The following values are all machine-learning estimates of the named functional's results, rather than calculations or measurements. Some random noise has been added.

Applied to the ReSi (relaxed from COD 4124670)/Si(111) interface with Sn occupying one Si site (remark: an idealized interface), ML-estimated r2SCAN gives the segregation energy per dopant atom as -0.6 eV.
The table lists the ML-estimated r2SCAN interface segregation energy (lowest-energy interface site minus semiconductor bulk site) for an interstitial B atom located at the Ge(001)/amorphous HfO2 boundary (remark: an idealized interface; a learned potential made the glass) as -5.9 eV.
With the ML-estimated r2SCAN functional, the segregation energy (final minus initial energy as the dopant leaves the semiconductor interior for the best interface site) for interstitial Sc located at the Si3Ge(001)/amorphous Al2O3 boundary (remark: an idealized interface; a learned potential made the glass) works out to -4.51 eV.
The ML-estimated r2SCAN value of the segregation energy (final minus initial energy as the dopant leaves the semiconductor interior for the best interface site) for Ag at an interstitial site at the plane of contact between Er (hcp) and Si(110) (remark: an idealized interface) is -2.77 eV.
For interstitial W at the interface of Ge(001) with an overlayer of IrSn (relaxed from COD 1522618) (remark: an idealized interface), the segregation energy per dopant atom at the ML-estimated r2SCAN level of theory is -3.0 eV.
Property: segregation energy (energy change on moving the dopant from inside the semiconductor to its most stable interface site); system: S on a host lattice site at the plane of contact between Ru and SiGe(110) (remark: an idealized interface); ML-estimated r2SCAN value: about -2.4 eV.
Estimated interfacial dopant segregation energy for substitutional As at the Si(001) face beneath a layer of amorphous SiO2 (remark: an idealized interface; a learned potential made the glass) (ML-estimated r2SCAN): -0.84 eV.
At the ML-estimated r2SCAN level, the segregation energy (final minus initial energy as the dopant leaves the semiconductor interior for the best interface site) for the Hf4CuSi4/Si(001) interface with Te substituting for Si (remark: an idealized interface) is about -1.61 eV.
Here the dopant segregation energy (best interface site relative to the semiconductor interior, negative if the interface is preferred) for one Pd atom in an interstitial position at the interface of MoSi2 on Ge(110) (remark: an idealized interface) is given by ML-estimated r2SCAN as -1.2 eV.
Within ML-estimated r2SCAN, the dopant segregation energy (positive if the dopant prefers the semiconductor interior to every interface site) for an interstitial N atom at the junction of W and Si(111) (remark: an idealized interface) comes to -1.9 eV.
System: Zn on the Si sublattice at the junction of Rh3Se8 (relaxed from COD 9008145) and Si(001) (remark: an idealized interface); functional: ML-estimated r2SCAN; best-site segregation energy: -1.8 eV.
